CaMgMo₂O₈ (I4̄m2, tetragonal) by ML-DFT (r2SCAN) -> electron effective mass 1.33 mₑ
LuSc₃Ga₄O₁₁ (P1̄, triclinic), native O interstitial (Oᵢ) by ML-r2SCAN with HSE06 band edges (remark: further charges may be stable) -> transition level ε(1+/0) measured from the VBM 0.65 eV
MgF₂(110) (P4₂/mnm) deposited on GaAs(111)B (F4̄3m), lattice match 2 by ML-r2SCAN+rVV10 (remark: this method failed a lab check) -> work of separation (WoS) 0.40 J/m2
Sn₁₂Co₆Cu (Im3̄, cubic) by ML-DFT (r2SCAN) -> B0 91 GPa
ScO(IO₃) (Pnma, orthorhombic), O_Sc + Sc_O antisite pair, charge: 0 by ML-DFT (r2SCAN) -> formation energy of a close antisite pair 7.32 eV
CsBiIF₃ (C2/m, monoclinic) by ML-DFT (r2SCAN) -> effective hole mass 2.21 mₑ
CsNaMgO₂ (C2/c, monoclinic), Cs_Mg + Mg_Cs antisite pair, charge: 0 by ML-DFT (r2SCAN) -> formation energy of a close antisite pair 3.13 eV
Li₂Te(110) (Fm3̄m) contacted by TaN(101̄1) (P6̄m2), lattice match 2 by ML-r2SCAN+rVV10 with HSE06 band edges (remark: this method failed a lab check) -> electron Schottky barrier 0.82 eV
film of SrZrN₂(101̄4) (R3̄m) on SiC₂N₄(100) (Pn3̄m) by ML-r2SCAN+rVV10 with HSE06 band edges -> valence-band edge of SrZrN₂ above that of SiC₂N₄ 1.92 eV
Sr4SnGeO8 (Cmmm) by ML-r2SCAN+U -> electron effective mass 0.39 mₑ
KV₁₆Be₇O₃₂ (Cm, monoclinic) by ML-DFT (r2SCAN) -> modulus of rigidity (G) 91 GPa
TaS₂/single-layer PdSe₂ junction by ML-r2SCAN+rVV10 with HSE06 band edges (remark: this method failed a lab check) -> electron Schottky barrier 1.82 eV
In₀.₃₇₅Al₀.₆₂₅N/Al₀.₅Ga₀.₅N heterostructure on a (0001) In₀.₁₂₅Ga₀.₈₇₅N substrate by ML-HSE06 + SOC (remark: this method failed a lab check) -> valence-band edge of In₀.₃₇₅Al₀.₆₂₅N above that of Al₀.₅Ga₀.₅N 0.22 eV
amorphous Ho0.9Hf0.1O1.55 on 4H-SiC by ML-r2SCAN with hybrid band edges (remark: a learned potential made the glass; this method failed a lab check; 4f levels left out) -> conduction band offset (barrier for electrons) -0.08 eV
GeO₂(101̄1) (P3₁21) contacted by CuSe₂(101) (Pnnm) by ML-r2SCAN+rVV10 with HSE06 band edges (remark: this method failed a lab check) -> electron Schottky barrier 1.83 eV
glassy P₀.₃₁Te₀.₄₁Se₀.₂₈ by ML-r2SCAN with HSE06's shift (remark: a learned potential made the glass; this method failed a lab check) -> estimated Tauc band gap 0.85 eV
monolayer HfSe2 on Re(10-10) by ML-r2SCAN+rVV10 -> rigid work of separation 1.58 J/m2
Pnma SnS(100) on R-3m Bi(0001) by ML-r2SCAN+rVV10 (remark: this method failed a lab check) -> work of separation (WoS) 0.41 J/m2
LuZn₂(101) (Imma, orthorhombic) by ML-DFT (r2SCAN) -> electron work function 3.68 eV
titania(112̄) (P2₁/c, monoclinic) by ML-r2SCAN+U -> ionization potential 7.56 eV
glassy Ge₀.₁₃As₀.₀₅Sb₀.₂₁Se₀.₆₁ by ML-r2SCAN+D3 (remark: a learned potential made the glass) -> estimated Eg excluding tail states 1.70 eV
Sr₃P₆O₆N₈ (P3̄, trigonal), interstitial Mg (Mgᵢ), growth conditions giving the lowest defect formation energy by ML-r2SCAN with HSE06 band edges (remark: further charges may be stable) -> defect formation energy with EF halfway between the VBM and CBM 4.10 eV
glassy Ge₀.₄₇Sb₀.₂Te₀.₂₄S₀.₀₉ by ML-r2SCAN+rVV10 (remark: a learned potential made the glass) -> formation energy E_f 0.07 eV/atom
BaSnO₃(110) (Pm3̄m) deposited on Nb₅Se₄(110) (I4/m), lattice match 4 by ML-r2SCAN+rVV10 (remark: this method failed a lab check) -> work of separation (WoS) 1.31 J/m2
amorphous Si39Ga13Te36S12 by ML-hybrid DFT (HSE06) (remark: a learned potential made the glass) -> estimated Eg excluding tail states 1.86 eV
film of CaO(100) (Fm3̄m) on CuFeO₂(011̄2) (R3̄m) by ML-r2SCAN+rVV10 with HSE06 band edges -> valence-band edge of CaO above that of CuFeO₂ -1.34 eV
LiAgMg₂Pd(PO₄)₂(SO₄) (C2/c, monoclinic), (010) surface plane by ML-r2SCAN+rVV10 -> ionization potential 5.92 eV
ZrTiBi₄ (I422, tetragonal) by ML-r2SCAN+rVV10 -> E_f -0.28 eV/atom
monoclinic K₃NaCr₂O₈(010), from the bulk band edges by ML-DFT (r2SCAN) -> ionization potential 6.74 eV
P-3m1 PtSe2(0001) on I-42m Zr3GeO8(101) by ML-r2SCAN+rVV10 with HSE06 band edges (remark: this method failed a lab check) -> electron Schottky barrier 3.56 eV
Sr₃VCuO₇(110) (I4̄2d, tetragonal) by ML-r2SCAN+U -> ionization potential 5.35 eV
In0.9375Ga0.0625As0.6875P0.3125/In0.25Al0.75As0.8125Sb0.1875 on InP(001) by ML-HSE06 + SOC (remark: this method failed a lab check) -> valence-band edge of In₀.₉₃₇₅Ga₀.₀₆₂₅As₀.₆₈₇₅P₀.₃₁₂₅ above that of In₀.₂₅Al₀.₇₅As₀.₈₁₂₅Sb₀.₁₈₇₅ 0.10 eV